Approximate values from a learned model for known or invented materials (not first-principles results).

When H₂O₄PdRb₂ (space group C2/m) is calculated with ML-r²SCAN shifted to the HSE06 gap, the direct absorption coefficient at 589 nm is 0.0 per μm. We ran ML-r²SCAN+rVV10 shifted to the HSE06 gap on C₁₄H₁₉N (space group P-1) and found that its direct absorption coefficient at 589 nm is 0.0 per μm. We ran ML-r²SCAN+U+rVV10 shifted to the HSE06 gap on MgV3Ni3MoPb2O15 (space group P-1) and found that its direct absorption coefficient at 589 nm is 0.2 per μm. We ran ML-r²SCAN shifted to the HSE06 gap+SOC on Cl₈Rb₂Zr (space group C2/m) and found that its direct absorption coefficient at 589 nm is 0.0 per μm. We ran ML-r²SCAN shifted to the HSE06 gap on Ba₇Cu₁₆O₁₆Sr (space group I-42m) and found that its direct absorption coefficient at 589 nm is 0.0 per μm. When BBaF₅ (space group P2₁) is calculated with ML-r²SCAN shifted to the HSE06 gap, the direct absorption coefficient at 589 nm is 0.0 per μm. We ran ML-r²SCAN shifted to the HSE06 gap+SOC on Cs2RbKI4 (space group P2/m) and found that its direct absorption coefficient at 589 nm is 0.0 per μm. We ran ML-r²SCAN+U shifted to the HSE06 gap on CrO₁₂SbW₂Y₂ (space group Pna2₁) and found that its direct absorption coefficient at 589 nm is 0.5 per μm.